Surrogate-model predictions

| compound | theory | remark | work of separation [J/m^2] |
|---|---|---|---|
| R3m GeTe(11-20)/Cmce LaOS(110) interface | surrogate r2SCAN+rVV10 | - | 0.7 |
| P-6m2 NbN(10-12)/P6₃/mmc Nb₂GaC(10-10) interface | surrogate r2SCAN+rVV10 | - | 2.51 |
| P6₃/mmc Ru(0001)/Pnnm RuAs₂(010) interface | surrogate r2SCAN+rVV10 | this method failed a lab check: work of separation | 3.11 |
| W(110) on NiGe(210) (MnP structure) | surrogate r2SCAN+rVV10 | this method has passed no lab check, and failed one on pairs that react | 3.61 |
| Fm-3m Co(100)/F-43m InSb(110) interface | surrogate r2SCAN+rVV10 | this method failed a lab check: work of separation | 2.14 |
| Fm-3m TaN(100) on P3121 IrGe4(10-11) | surrogate r2SCAN+rVV10 | - | 2.02 |
| Cmcm LaRh(010)/C2/m NbTe₂(10-1) interface | surrogate r2SCAN+rVV10 | - | 1.08 |
| P6/mmm MgB2(10-10) on P-3m1 Li2CeP2(0001) | surrogate r2SCAN+rVV10 | this method failed a lab check: work of separation | 2.02 |
| I4/mmm In(110)/P2₁/c TaON(100) interface | surrogate r2SCAN+rVV10 | this method failed a lab check: work of separation | 0.72 |
| Pnma HfSi(210)/P4/nmm Ba₂OTe(001) interface | surrogate r2SCAN+rVV10 | this method failed a lab check: work of separation | 0.88 |
| Sb(0001)–La-terminated X1 oxyorthosilicate-type La₂SiO₅(010) interface | surrogate r2SCAN+rVV10 | this method failed a lab check: a work of adhesion's change between two substrates | 0.41 |
| P4/nmm TaMoN(001)/Im-3m Ir₃Ge₇(100) interface | surrogate r2SCAN+rVV10 | - | 1.72 |
| P-3m1 TiTe₂(0001)/Fm-3m NiSi₂(111) interface | surrogate r2SCAN+rVV10 | - | 0.77 |
| Fd-3m LaRh₂(110)/R3c BiAlO₃(11-20) interface | surrogate r2SCAN+rVV10 | this method failed a lab check: work of separation | 2.92 |
| P4/nmm BiOF(001)/Pnma Sr₂Si(001) interface | surrogate r2SCAN+rVV10 | - | 0.81 |
| Cmcm ZrSi₂(021)/Pm-3m ThRh₃(110) interface | surrogate r2SCAN+rVV10 | - | 4.55 |
| Im-3m K(110) on Pna21 CdP2(100) | surrogate r2SCAN+rVV10 | this method failed a lab check: work of separation | 0.66 |
| I4/mmm Sr₂ZnN₂(001)/P-6m2 GaSe(0001) interface | surrogate r2SCAN+rVV10 | - | 0.45 |
| P4/mmm NbRu(111)/C2/m Ni₃Sn₄(001) interface | surrogate r2SCAN+rVV10 | - | 3.47 |
| Pnma TaVO₅(100)/Cmcm BaPdS₂(010) interface | surrogate r2SCAN+rVV10 | - | 0.55 |
| Fm-3m LaTe(100)/F-43m DyNiSb(100) interface | surrogate r2SCAN+rVV10 | this method failed a lab check: work of separation | 1.76 |
| I4/mmm TiH₂(112)/Cmcm ScGe₂(001) interface | surrogate r2SCAN+rVV10 | - | 1.9 |
| Fd-3m LaMg₂(111)/Pnma SnSe(100) interface | surrogate r2SCAN+rVV10 | this method failed a lab check: work of separation | 1.4 |
| P6₃/mmc WS₂(0001)/I-4 ZnAl₂Se₄(100) interface | surrogate r2SCAN+rVV10 | - | 0.18 |
| P6/mmm LaZn₅(10-10)/F-43m CdTe(110) interface | surrogate r2SCAN+rVV10 | this method failed a lab check: work of separation | 1.26 |
| Pm-3m VTc(100)/I4/mcm Ir₃Si(001) interface | surrogate r2SCAN+rVV10 | - | 6.08 |
| Fm-3m HfN(100)/I4₁md NbAs(001) interface | surrogate r2SCAN+rVV10 | - | 2.9 |
| Cmmm Ta₅B₆(010)/Cmcm ZrGe₂(021) interface | surrogate r2SCAN+rVV10 | - | 3.2 |
| R-3m Bi(0001)/P4₂/mnm CrO₂(101) interface | surrogate r2SCAN+rVV10 | - | 0.79 |
| I4/mcm Nb₅Ge₃(211)/Fd-3m Si(111) interface | surrogate r2SCAN+rVV10 | this method failed a lab check: work of separation | 3.19 |
| R-3m CdCl₂(0001)/Fd-3m Ge(100) interface | surrogate r2SCAN+rVV10 | - | 0.2 |
| Pmmn Cu3Ge(100) on Pnma GdAlO3(110) | surrogate r2SCAN+rVV10 | this method failed a lab check: work of separation | 0.78 |